ML-HSE06 predicts that the (11-20) surface of NaLiMnSe2 [P3m1] (from the bulk band edges) has an ionization energy of 5.45 eV. ML-DD-RSH-CAM predicts that a substitutional Li impurity at the Zn site (Li_Zn) in Zn3AsON3 [Cm] (remark: further charges may be stable) has a transition level above valence band (0/-1) of 1.05 eV.